A fitted model's guesses for materials that may not exist (not simulated directly).

Within ML-DFT-HSE06, C₁₁H₁₂As₂O₂ (#2) is found to have an estimated smallest valence-to-conduction band separation at the same k-point of 4.44 eV.

Within ML-DFT-r2SCAN, La₈Sc₃GaH₃O₉ (#71) is found to have a min. plasma freq. of 1.38 eV.

La₅Ti₂AlGa₃Co₅Si₂ (#127) was studied in ML-DFT-r2SCAN, where its stiffness coefficient c66 equals 48.1 GPa.

the gallium(010)–tetragonal zirconia-type hafnium oxide (101) interface was studied in ML-r2SCAN+rVV10 (remark: this method failed a lab check), where its work of adhesion (capped at twice the metal surface energy) equals 0.77 J m⁻².

Sc₃Au₂Bi (#123) was studied in ML-DFT-r2SCAN, where its stiffness coefficient c11 equals 123 GPa.

Within ML-DFT-r2SCAN, Ca₃Pd₄Sb₂ (#12) is found to have a minimum Drude plasma frequency over polarization directions of 0.92 eV.

Within ML-DFT-r2SCAN, VRhCu₄ (#216) is found to have a transverse sound velocity of 2.91 km/s.

Within ML-r2SCAN+rVV10 with HSE06 band edges, Fm-3m NiSi2(110) on Pnma Sn2S3(001) (remark: this method failed a lab check) is found to have a p-SBH of 0.85 eV.